# Properties predicted by machine learning for real and hypothetical materials

compound & method & remark & work of separation [J/m2] \\
\hline
P2$_{1}$2$_{1}$2 Pd$_{7}$Se$_{4}$(010) with a Fm$\bar{3}$m Al(100) overlayer & ML-r²SCAN+rVV10 & this method failed a lab check & 3.11 \\
Pnma Sb$_{2}$S$_{3}$(100) with a P6$_{3}$/mmc Tb(10$\bar{1}$0) overlayer & ML-r²SCAN+rVV10 & this method failed a lab check & 3.47 \\